Estimated by a model fitted to DFT

1. MgO(100)/PbSe(110) junction: estimated r2SCAN+rVV10 work of separation 0.48 J/m²
2. Cr(110)/ZnSnP2(110) junction: estimated r2SCAN+rVV10 (remark: this method failed a lab check: work of separation) work of separation 2.83 J/m²
3. Cr(100)/Pt2B(0001) junction: estimated r2SCAN+rVV10 work of separation 3.82 J/m²
4. Im-3m Fe(100) on P63/mmc C(0001): estimated r2SCAN+rVV10 work of separation 0.97 J/m²
5. NaBr(110)/CdTe(110) junction: estimated r2SCAN+rVV10 work of separation 0.2 J/m²
6. KBr(100)/ferroelectric orthorhombic HfO2(100) junction: estimated r2SCAN+rVV10 work of separation 0.36 J/m²
7. Cu(111)/ThTe(111) junction: estimated r2SCAN+rVV10 work of separation 2.42 J/m²
8. CuInSe2(103)/MgMoN2(10-10) junction: estimated r2SCAN+rVV10 work of separation 1.48 J/m²
9. MnIr(110)/La3TaO7(001) junction: estimated r2SCAN+rVV10 (remark: this method failed a lab check: work of separation) work of separation 1.82 J/m²
10. Te(10-10)/SrMg2As2(10-11) junction: estimated r2SCAN+rVV10 work of separation 0.44 J/m²
11. MoP(10-10)/Zr5Te6(11-20) junction: estimated r2SCAN+rVV10 work of separation 2 J/m²
12. YAlO3(100)/K2S3(100) junction: estimated r2SCAN+rVV10 work of separation 0.91 J/m²
13. I4/mmm VNi3(001) on I4/mmm Sr4As2O(001): estimated r2SCAN+rVV10 (remark: this method failed a lab check: work of separation) work of separation 1.53 J/m²
14. Na(110)/SrNbO3(010) junction: estimated r2SCAN+rVV10 work of separation 0.6 J/m²
15. P21/c LaTaO4(001) on Pnma GeSe(001): estimated r2SCAN+rVV10 work of separation 0.46 J/m²
16. Pnma LaFeO3(100) on Pbam Bi2Al4O9(010): estimated r2SCAN+rVV10 work of separation 0.68 J/m²